ML estimates.

With ML-r²SCAN, we obtain for La6Si2GeMo3O24 (P2_1/c) an average electron effective mass of 12.1 m0. Calculations on KAl5P4Te2 (I-4m2) with ML-r²SCAN yield an average electron effective mass of 0.44 m0. Calculations on B2H4C3Se3S3 (P2_1/c) with ML-r2SCAN+rVV10 yield an average electron effective mass of 2.30 m0. Calculations on Sr2F5 (C2/m) with ML-r2SCAN+U yield an average electron effective mass of 12.0 m0. Calculations on Cs6Rb2Hg2PdICl13 (R-3m) with ML-r2SCAN+rVV10 yield an average electron effective mass of 3.2 m0. With ML-r²SCAN, we obtain for TiSnO3 (P4mm) an average electron effective mass of 1.29 m0. Calculations on K3Na5Br8 (R-3m) with ML-r2SCAN+rVV10 yield an average electron effective mass of 0.35 m0. Calculations on Ca8Mn5Si3O24 (P4/mmm) with ML-r2SCAN+U yield an average electron effective mass of 0.50 m0. Calculations on Ga2SSe2 (I41md) with ML-r2SCAN+rVV10 yield an average electron effective mass of 0.38 m0. Calculations on CsH2I (Pmmn) with ML-r2SCAN+rVV10 yield an average electron effective mass of 0.65 m0. With ML-r2SCAN+rVV10, we obtain for Na2Li2TcTeI12 (R3) an average electron effective mass of 5.3 m0. Calculations on La3InO6 (R-3) with ML-r²SCAN yield an average electron effective mass of 0.53 m0. With ML-r2SCAN+rVV10, we obtain for Bi2W14Se47 (C2/c) an average electron effective mass of 1.54 m0. With ML-r²SCAN, we obtain for Na2Cd2O3 (P2_1/c) an average electron effective mass of 0.222 m0. Calculations on Ca2(BO3)Cl (P2_1/c) with ML-r²SCAN yield an average electron effective mass of 0.55 m0. With ML-r2SCAN+rVV10, we obtain for KYMgCdSeS3 (R3m) an average electron effective mass of 0.45 m0.